Y6Zr3Ga9Co4Cu8 (space group P-4m2) by ML-r²SCAN → bare plasma frequency ωpl 2.12 eV
Zn3Ir2Pt18Rh (space group Pc) by ML-r²SCAN → bare plasma frequency ωpl 3.72 eV
Cu₃AlAs₂ (space group Cm) by ML-r²SCAN+rVV10 → bare plasma frequency ωpl 2.28 eV
La2CrB10 (space group Pbam) by ML-r²SCAN → bare plasma frequency ωpl 1.99 eV
LaNiGeN (space group P4/nmm) by ML-r²SCAN → bare plasma frequency ωpl 3.70 eV
ZrNb₂W (space group Fm-3m) by ML-r²SCAN → bare plasma frequency ωpl 7.56 eV
Ca2MgAl2 (space group Immm) by ML-r²SCAN → bare plasma frequency ωpl 4.29 eV
Hf₂NbN₂ (space group C2/c) by ML-r²SCAN → bare plasma frequency ωpl 3.98 eV
Dy₄S₄In (space group C2/m) by ML-r²SCAN → bare plasma frequency ωpl 2.69 eV
ScYPS (space group R3m) by ML-r²SCAN+rVV10 → bare plasma frequency ωpl 4.74 eV
ordered Ti₂Se₂.₅S₀.₅ (space group C2/m) by ML-r²SCAN → bare plasma frequency ωpl 2.17 eV
Al₅Ga₅Co₁₂PdRu (space group P4/nmm) by ML-r²SCAN, from the Fermi surface → average plasma frequency 3.36 eV
Hf₂Sc₂Al₈Co₄Ir₃ (space group P-3) by ML-r²SCAN → bare plasma frequency ωpl 2.60 eV
YSc₂Cu₆Al₃ (space group C2/m) by ML-r²SCAN → bare plasma frequency ωpl 3.80 eV
MnCu₆Al (space group P-6m2) by ML-r²SCAN → bare plasma frequency ωpl 4.65 eV
Ti₃SnN (space group Pm) by ML-r²SCAN → ħω_p (r²SCAN) 2.60 eV
La₂AgSn₃ (space group Fmmm) by ML-r²SCAN → bare plasma frequency ωpl 2.38 eV
CaRhPtAl₅ (space group P4₂/mmc) by ML-r²SCAN → bare plasma frequency ωpl 5.06 eV
Co₂Cu₂GeBPt₁₂ (space group I-4m2) by ML-r²SCAN → bare plasma frequency ωpl 3.45 eV
Pt6Ru5In (space group P2/m) by ML-r²SCAN → bare plasma frequency ωpl 4.02 eV
ZrSc₂Mn₂Ni₇Ge₃ (space group Cmmm) by ML-r²SCAN → bare plasma frequency ωpl 2.84 eV
Sr₇Sc(BO₃)₆ (space group R-3) by ML-r²SCAN → bare plasma frequency ωpl 0.41 eV
Mn3Co7Ni6B8 (space group P63mc) by ML-r²SCAN → bare plasma frequency ωpl 2.13 eV
Zr₂CoHg₆Au₃ (space group P-6m2) by ML-r²SCAN → bare plasma frequency ωpl 3.16 eV